Approximate values from a learned model for real and hypothetical materials (not simulated directly):

Calculations on a hexagonal Hf(0001) contact to orthorhombic CaSO4(010) with ML-r²SCAN+rVV10 with HSE06 band edges (remark: this method failed a lab check) yield an n-SBH of 2.6 eV. With ML-DFT-r2SCAN, we obtain for AcScMn4Ge3 (P-3m1) a shear elastic modulus of 49 GPa. With ML-DFT-r2SCAN, we obtain for Ag3PdGaO4 (P4/nmm) a ΔEf of -0.7 eV/atom. With ML-DFT-r2SCAN, we obtain for Ga/Ge site exchange in Ge2Rh5GaB2 (P4/mbm) (charge: 0) a close anti-site pair energy of 0.2 eV.